Q: What does ML-r2SCAN meta-GGA give for Ca3In15Ag2Ru (P4/mmm, no. 123)?
A: The ħω_p is 4.38 eV.

Q: What does ML-r2SCAN meta-GGA give for Ti2Nb6Rh (C2/m, no. 12)?
A: The ħω_p is 4.25 eV.

Task: estimate the ML-r2SCAN meta-GGA result for LiRhGa2 (P21/m, no. 11).
Answer: ħω_p 5.45 eV

Q: What does ML-r2SCAN meta-GGA give for Sr2MnCo4As3 (Imm2, no. 44)?
A: The ħω_p is 1.92 eV.

Task: estimate the ML-r2SCAN meta-GGA result for SrIr2Ge2 (F222, no. 22).
Answer: ħω_p 2.23 eV

Q: What does ML-r2SCAN meta-GGA give for W5ZnAl3 (P2, no. 3)?
A: The ħω_p is 2.97 eV.

Task: estimate the ML-r2SCAN meta-GGA result for Y2Rh4InGe (R-3m, no. 166).
Answer: ħω_p 3.54 eV

Q: What does ML-r2SCAN, from the Fermi surface give for AlTi6O3 (P63/mmc, no. 194)?
A: The mean intraband plasma frequency is 2.16 eV.

Task: estimate the ML-r2SCAN meta-GGA result for BaSr2Si4Ag4 (Immm, no. 71).
Answer: ħω_p 3.52 eV

Task: estimate the ML-r2SCAN meta-GGA result for Ti2IrNiCu2Al2 (P-4m2, no. 115).
Answer: ħω_p 3.03 eV

Task: estimate the ML-r2SCAN meta-GGA result for TiW3Si2 (P-6m2).
Answer: ħω_p 3.23 eV

Q: What does ML-r2SCAN meta-GGA give for MgWNb6 (P4/mmm, no. 123)?
A: The ħω_p is 4.78 eV.

Task: estimate the ML-r2SCAN meta-GGA result for PdAu2Ga3 (Pmc21, no. 26).
Answer: ħω_p 5.31 eV

Task: estimate the ML-r2SCAN meta-GGA result for Y2Al2BiB3Ir2 (P4/m, no. 83).
Answer: ħω_p 3.26 eV

Task: estimate the ML-r2SCAN meta-GGA result for Ir2ZrAu (I4/mmm).
Answer: ħω_p 4.96 eV

Task: estimate the ML-r2SCAN meta-GGA result for Mo3CrC3 (Pca21, no. 29).
Answer: ħω_p 2.71 eV

Task: estimate the ML-r2SCAN meta-GGA result for Ti6Al3Ni2Rh (R3m, no. 160).
Answer: plasma energy ħω_p (r2SCAN) 1.27 eV

Task: estimate the ML-r2SCAN meta-GGA result for NiAuIn (Imma, no. 74).
Answer: ħω_p 4.65 eV

Task: estimate the ML-r2SCAN, from the Fermi surface result for Zr2Bi11PS12 (P21, no. 4).
Answer: mean intraband plasma frequency 2.64 eV

Q: What does ML-r2SCAN meta-GGA give for MgSc4Ti3Cu12Au (Amm2, no. 38)?
A: The ħω_p is 2.58 eV.

Q: What does ML-r2SCAN meta-GGA give for MnPd3 (P4/mmm, no. 123)?
A: The ħω_p is 4.95 eV.

Task: estimate the ML-r2SCAN meta-GGA result for CaAu2Al2 (I4/mmm).
Answer: ħω_p 6.26 eV

Task: estimate the ML-r2SCAN meta-GGA result for ScPd14In (P4/mmm, no. 123).
Answer: ħω_p 4.09 eV

Task: estimate the ML-r2SCAN meta-GGA result for La2YTi6Co4Os2 (Pmmn, no. 59).
Answer: ħω_p 2.38 eV

Q: What does ML-r2SCAN meta-GGA give for Cr11In2CuNiSe20 (P4/nmm)?
A: The ħω_p is 1.00 eV.

Q: What does ML-r2SCAN meta-GGA give for Al8Sn2Sb (C2/m)?
A: The ħω_p is 7.57 eV.

Q: What does ML-r2SCAN meta-GGA give for Zr2Ag (C2/m, no. 12)?
A: The ħω_p is 3.16 eV.

Q: What does ML-r2SCAN meta-GGA give for MoAuZn (I4mm)?
A: The ħω_p is 5.25 eV.

Task: estimate the ML-r2SCAN meta-GGA result for Ca3Hf2Al10Pt8Rh3 (Pc, no. 7).
Answer: ħω_p 3.02 eV

Task: estimate the ML-r2SCAN meta-GGA result for ordered AuIn0.75Al0.25 (P4/mmm, no. 123).
Answer: ħω_p 8.02 eV

Q: What does ML-r2SCAN meta-GGA give for Ca2Rh2Bi (P4/mbm, no. 127)?
A: The ħω_p is 3.46 eV.

Task: estimate the ML-r2SCAN meta-GGA result for Lu3Cu4Sn4 (Immm, no. 71).
Answer: ħω_p 3.30 eV